Neural-network predictions for materials that may not exist (not calculations):

compound	space group	method	static εr
Na3As	#194	ML-r²SCAN	13
TiGaNaGeO6	#1	ML-r²SCAN	12
SrCs4Br6	#167	ML-r2SCAN and r2SCAN+rVV10	5.7
Fe2F5	#15	ML-r2SCAN+U and HSE06	9
NdSr2SbO6	#14	ML-r2SCAN+U and HSE06	17
TlRb2CsAt4	#166	ML-r²SCAN	8
TiH2I3	#194	ML-r2SCAN+U+rVV10 and HSE06	7
CaSiO3	#19	ML-r²SCAN	8
WSr4N4Cl2	#11	ML-r2SCAN and r2SCAN+rVV10	10
TcHfKS2O10	#6	ML-r²SCAN	9
Cs2K2SnIrF12	P-3m1	ML-r2SCAN and r2SCAN+rVV10	5.6
MgSrTe2	#166	ML-r2SCAN and r2SCAN+rVV10	15
Al2CaGeO6	#2	ML-r2SCANh	9
TbLiSe2	#166	ML-r2SCAN and r2SCAN+rVV10	19
V2InLi3O8	#212	ML-r2SCAN, with HSE06's ε∞	10
BiY3Sm3SbSe6O8	#4	ML-r²SCAN	25
CoAlNb2O8	C2/m	ML-r2SCAN+U, with HSE06's ε∞	24
MnGeWO6	#163	ML-r2SCAN+U and HSE06	19
Tl2SeBr4	#139	ML-HSEsol	18
PtCu2Y2Ca2BaO10	#8	ML-r2SCAN+U, with HSE06's ε∞	16
Bi3InTl2As2Se10	#2	ML-r²SCAN	35
Mn3P6C11	#164	ML-r2SCAN+U, with HSE06's ε∞	12
Ga4CaSe7	Pc	ML-r2SCAN and r2SCAN+rVV10	11
YGaO3	Pnma	ML-r2SCAN, with HSE06's ε∞	18
Sn2NbAl3Ca3O14	#150	ML-r²SCAN	22
Lu2Si2O7	#147	ML-r²SCAN	9
Zr6RaO13	#2	ML-r2SCAN0	18
Ca6La3NbAs2O18	R3	ML-r²SCAN	22
ZrSrN2	#166	ML-r²SCAN	149
CsGaO2	Pna21	ML-r²SCAN	10
Zn3BeY6Te4S9	#167	ML-r2SCAN and r2SCAN+rVV10	13
YK3As2O6	#164	ML-r2SCAN and HSE06	9